Machine-learning estimates for materials that may not exist.

compound & symmetry & method & predicted VBM–CBM gap [eV] \\
\hline
Mn$_3$TiO$_6$ & P1, triclinic & ML-DFT-HSE06 & 1.52 \\
La$_8$Sc$_8$SbAsSe$_{20}$Br$_2$ & P1, triclinic & ML-HSEsol & 1.70 \\
Zn$_3$Sn$_5$Re$_4$O$_6$N$_{10}$ & Cm, monoclinic & ML-DD-r²SCANH with spin-orbit coupling & 1.96 \\
CuSbTeO$_6$ & P$\bar{3}$1c, trigonal & ML-DFT-HSE06 & 0.32 \\
KNaMg$_3$Zn$_2$Cl$_{12}$ & P$\bar{1}$, triclinic & ML-HSE06+D3 & 6.08 \\
Ga$_7$P$_3$O$_{18}$ & P2/m, monoclinic & ML-DFT-HSE06 & 4.85 \\
Ca7Sc3CoO13 & P-1 & an ML model of an optimally tuned hybrid with spin-orbit coupling & 4.62 \\
In$_5$As$_3$Se$_3$ & Pmm2, orthorhombic & ML-HSE06 with spin-orbit coupling & 0.73 \\
TlCuSiNi$_3$PRh$_3$ & Ibam, orthorhombic & ML-HSE06 with spin-orbit coupling & 0.00 \\
CeZnPN & R$\bar{3}$m, rhombohedral & ML-DD-RSH-CAM & 1.12 \\
CuTaO3 & C2/m & ML-DFT-HSE06 & 3.05 \\
Zr6MnTe2 & P-62m & ML-DFT-HSE06 & 0.00 \\
Be2Bi6Se10S & P-31m & ML-DD-RSH-CAM with spin-orbit coupling & 0.73 \\
TiScVIr$_3$Ge$_2$As & Cm, monoclinic & ML-DFT-HSE06 & 1.20 \\
KLi$_2$Bi & Fm$\bar{3}$m, cubic & ML-DFT-HSE06 & 1.08 \\
Sr$_{23}$HfNiGe$_3$O$_{32}$ & P$\bar{4}$2m, tetragonal & ML-DFT-HSE06 & 3.72 \\
PbTeSe$_2$ & Pnma, orthorhombic & ML-DFT-HSE06 & 0.82 \\
Li$_4$Fe$_3$Mn$_3$Ta$_2$O$_{16}$ & P2$_1$/c, monoclinic & ML-DFT-HSE06 & 2.51 \\
Al$_6$AsP$_5$ & C2, monoclinic & ML-DFT-HSE06 & 2.22 \\
HfZrAs$_6$O$_{14}$ & P$\bar{1}$, triclinic & ML-DFT-HSE06 & 4.68 \\
UNi$_2$Al$_3$ & P6/mmm, hexagonal & ML-DFT-HSE06 & 0.00 \\
Nb$_2$PtO$_6$ & C2/m, monoclinic & ML-DFT-HSE06 & 1.61 \\
Li$_{21}$Pa$_7$GeS$_2$O$_{28}$ & P$\bar{3}$, trigonal & an ML model of an optimally tuned hybrid with spin-orbit coupling & 4.73 \\
Cs$_4$PoW$_6$S$_{16}$ & P4/mmm, tetragonal & ML-DFT-HSE06 & 1.96 \\
Ba2SnSbP & I4 & ML-DFT-HSE06 & 0.81 \\
Fr12Ra2Se3Br6Cl8 & P1 & ML-DD-r²SCANH with spin-orbit coupling & 4.48 \\
Ba$_2$Mn(BO$_3$)$_2$ & R$\bar{3}$m, rhombohedral & ML-DFT-HSE06 & 5.01 \\
Pd$_2$VTe$_4$ & C2/m, monoclinic & ML-DFT-HSE06 & 0.00 \\
Zn$_6$TiO$_8$ & C2, monoclinic & ML-DFT-HSE06 & 3.36 \\
orthorhombic SrCuO$_2$ & - & ML-DFT-HSE06 & 3.28 \\
NiMg(CO$_3$)$_2$ & R$\bar{3}$, rhombohedral & ML-DFT-HSE06 & 5.38 \\
MgTi$_2$V$_3$CrSe$_9$ & P6$_3$/mmc, hexagonal & ML-DFT-HSE06 & 0.64 \\